# Properties predicted by machine learning

According to ML-r2SCAN+rVV10 with HSE06 band edges, an IrGe<sub>4</sub>(0001) [P3<sub>1</sub>21] contact to CaMg<sub>2</sub>Sb<sub>2</sub>(0001) [P-3m1] (remark: this method failed a lab check) has an electron barrier height of 0.74 eV.
According to ML-r2SCAN+rVV10 with HSE06 band edges, a Rh(110) [Fm-3m] contact to Sr<sub>2</sub>Sn(100) [Pnma] (remark: this method failed a lab check) has an electron barrier height of 0.12 eV.
According to ML-r2SCAN+rVV10 with HSE06 band edges, a PrMg(110) [Pm-3m] contact to Sb<sub>2</sub>TeSe<sub>2</sub>(0001) [R3m] (remark: this method failed a lab check; 4f levels left out) has an electron barrier height of -0.13 eV.
At the ML-r2SCAN+rVV10 with HSE06 band edges level, a NiSb<sub>2</sub>(110) [Pnnm] contact to Sr<sub>2</sub>Nb<sub>2</sub>O<sub>7</sub>(010) [Cmc2<sub>1</sub>] (remark: this method failed a lab check) shows an electron barrier height of 0.46 eV.
According to ML-r2SCAN+rVV10 with HSE06 band edges, I41/amd Mo2N(001) on Pnma GeSe(100) (remark: this method failed a lab check) has an electron barrier height of 0.26 eV.
At the ML-r2SCAN+rVV10 with HSE06 band edges level, a TiN(100) [Fm-3m] contact to Cu<sub>3</sub>TaS<sub>4</sub>(110) [P-43m] (remark: this method failed a lab check) shows an electron barrier height of 0.91 eV.
According to ML-r2SCAN+rVV10 with HSE06 band edges, a MoSi<sub>2</sub>(001) [I4/mmm] contact to InGaO<sub>3</sub>(11-20) [P6<sub>3</sub>/mmc] (remark: this method failed a lab check) has an electron barrier height of -0.17 eV.
At the ML-r2SCAN+rVV10 with HSE06 band edges level, P63mc MoN(11-20) on Ibam SiS2(010) (remark: this method failed a lab check) shows an electron barrier height of 1.27 eV.
At the ML-r2SCAN+rVV10 with HSE06 band edges level, Fm-3m Ag(111) on Pnnm RuAs2(010) (remark: this method failed a lab check) shows an electron barrier height of 0.06 eV.
At the ML-r2SCAN+rVV10 with HSE06 band edges level, I41/amd YSi2(101) on R-3c AlF3(11-20) (remark: this method failed a lab check) shows an electron barrier height of 2.29 eV.
At the ML-r2SCAN+rVV10 with HSE06 band edges level, a Dy(10-11) [P6<sub>3</sub>/mmc] contact to ZrSe<sub>2</sub>(0001) [P-3m1] (remark: this method failed a lab check; 4f levels left out) shows an electron barrier height of 0.14 eV.
According to ML-r2SCAN+rVV10 with HSE06 band edges, an Al(111) [Fm-3m] contact to InN(0001)B [P6<sub>3</sub>mc], fit 2 (remark: this method failed a lab check) has an electron barrier height of -0.85 eV.
At the ML-r2SCAN+rVV10 with HSE06 band edges level, a Zr<sub>5</sub>Al<sub>3</sub>C(10-10) [P6<sub>3</sub>/mcm] contact to Ba<sub>3</sub>MgNb<sub>2</sub>O<sub>9</sub>(0001) [P-3m1] (remark: this method failed a lab check) shows an electron barrier height of 0.16 eV.
According to ML-r2SCAN+rVV10 with HSE06 band edges, a SrRuO<sub>3</sub>(100) [Pnma] contact to Ba<sub>2</sub>NF(10-14) [R-3m] (remark: this method failed a lab check) has an electron barrier height of 0.99 eV.
According to ML-r2SCAN+rVV10 with HSE06 band edges, a Mo<sub>3</sub>Ga(100) [Pm-3n] contact to Rb<sub>3</sub>P(110) [Fm-3m], fit 4 (remark: this method failed a lab check) has an electron barrier height of 0.15 eV.
According to ML-r2SCAN+rVV10 with HSE06 band edges, a Ti<sub>3</sub>Al(0001) [P6<sub>3</sub>/mmc] contact to CaO(100) [Fm-3m] (remark: this method failed a lab check) has an electron barrier height of 0.96 eV.